# Predictions of a model fitted to DFT for real and hypothetical materials (not first-principles results)

tetragonal AgInS2(101)/orthorhombic BaNb2O6(021) interface; ML-r2SCAN+rVV10 (remark: this method failed a lab check); work of separation 0.72 J/m^2
SnAlLiSiN4 in #82; ML-r²SCAN; static relative permittivity 9.3
CsK5P2Au2 in #14; ML-r²SCAN; hole effective mass 3.9 m0
Au9Sn8Ag3Zn12Y2La6 in #146; ML-r²SCAN; incompressibility 84 GPa